Surrogate-model predictions

bulk hexagonal BN, V_N vacancy beside Sb replacing a B atom / ML-estimated HSE06 (remark: shallow levels aren't counted) / transition level below conduction band (-1/-2): 0.03 eV
monoclinic HfO2, S on O's site next to interstitial Ni / surrogate HSE06 (remark: shallow levels aren't counted) / transition level below conduction band (+1/0): 2.5 eV